According to ML-r2SCAN meta-GGA, ordered Hf0.25Ti0.75O2 [I-4m2] has a bulk modulus of 196 GPa.
According to ML-r2SCAN meta-GGA, Al3TiIrBa [Cmmm] has a bulk modulus of 70 GPa.
At the ML-r2SCAN meta-GGA level, TiV4 [Fmmm] shows a bulk modulus of 131 GPa.
According to ML-r2SCAN+U, W2EuSrO8 [P2_1/c] has a bulk modulus of 79 GPa.
At the ML-r2SCAN+U level, NH4VP2O7 [P2_1/c] shows a bulk modulus of 53 GPa.
According to ML-r2SCAN meta-GGA, Hf6BaCsN9 [P1] has a bulk modulus of 114 GPa.
At the ML-r2SCAN+rVV10 level, Pd3Bi3AgGaLa2 [P4/nmm] shows a bulk modulus of 89 GPa.
At the ML-r2SCAN meta-GGA level, GaPt2Si [Pmn2_1] shows a bulk modulus of 175 GPa.
At the ML-r2SCAN meta-GGA level, AgGa3Al11Hf [I4/mmm] shows a bulk modulus of 91 GPa.
According to ML-r2SCAN+rVV10, NH4InI3 [Pmm2] has a bulk modulus of 14.1 GPa.
At the ML-r2SCAN meta-GGA level, Ni3Fe20B6 [Fm-3m] shows a bulk modulus of 197 GPa.
According to ML-r2SCAN+rVV10, Cd2Mg2Ca5Ba2S11 [Pccm] has a bulk modulus of 58 GPa.
According to ML-r2SCAN+rVV10, ordered In0.75Ga2.25GeTe7 [R-3m] has a bulk modulus of 24.4 GPa.
At the ML-GGA-PBEsol level, TlInSbPd5 [P-3m1] shows a bulk modulus of 112 GPa.
According to ML-r2SCAN+rVV10, HgTa2O6 [P21/c] has a bulk modulus of 132 GPa.
At the ML-r2SCAN+U level, CrLuO3 [R3c] shows a bulk modulus of 195 GPa.
At the ML-r2SCAN meta-GGA level, Sr2SiO4 [Pbcm] shows a bulk modulus of 91 GPa.
According to ML-r2SCAN meta-GGA, Nb3ScO8 [P-4m2] has a bulk modulus of 201 GPa.
According to ML-r2SCAN meta-GGA, Rh14Tl7CsFrS22 [Ama2] has a bulk modulus of 33.4 GPa.
At the ML-r2SCAN+U level, WCoMg2O6 [C2/m] shows a bulk modulus of 153 GPa.
At the ML-r2SCAN+U level, CuTl3F6 [Ia-3] shows a bulk modulus of 40.5 GPa.
At the ML-r2SCAN meta-GGA level, MnNbAlGa [P1] shows a bulk modulus of 121 GPa.
According to ML-r2SCAN+rVV10, UO2(TeO3) [P21/m] has a bulk modulus of 43.1 GPa.
According to ML-GGA-PBEsol, AuPdNiLa4 [P31m] has a bulk modulus of 49.4 GPa.